Calculated results with some random noise added

Calculations on As migration by the vacancy mechanism in CdTe (F-43m) (zinc-blende, on Te's site, paired with a vacancy of Te, charge +1) with approximate DFT-r2SCAN yield a three-dimensional migration energy of 2.04 eV.

With approximate DFT-r2SCAN, we obtain for interstitial Cl (Cl_i) diffusion in AlN (aluminum nitride) (q = +1) a three-dimensional migration energy of 1.28 eV.